Estimated by a model fitted to DFT

ML-estimated r2SCAN+rVV10 predicts that P4/mmm CuAu(101) on Pm-3m RbCaF3(100) (remark: this method failed a lab check: work of separation) has an interface separation energy of 0.5 J/m2. ML-estimated r2SCAN+rVV10 predicts that hexagonal Tb(10-11) deposited on WC-type MoP(0001) has an interface separation energy of 3.9 J/m2. ML-estimated r2SCAN+rVV10 gives monoclinic Sr2B2O5(001) deposited on tetragonal CuGaS2(110) an interface separation energy of 1 J/m2. ML-estimated r2SCAN+rVV10 predicts that hexagonal Tm(0001) deposited on C15 LuIr2(111) has an interface separation energy of 4.4 J/m2. ML-estimated r2SCAN+rVV10 predicts that Pnma SrZrO3(001) on Fm-3m Mg2Sn(110) has an interface separation energy of 1.3 J/m2. ML-estimated r2SCAN+rVV10 gives I4/mmm Ca4As2O(001) on Pnnm OsAs2(101) an interface separation energy of 1.2 J/m2. ML-estimated r2SCAN+rVV10 predicts that tetragonal CoPt(001) deposited on cubic ScSb(100) has an interface separation energy of 2.8 J/m2. ML-estimated r2SCAN+rVV10 predicts that Fd-3m Ca2Nb2O7(110) on C2/m In2Si2O7(010) has an interface separation energy of 0.9 J/m2.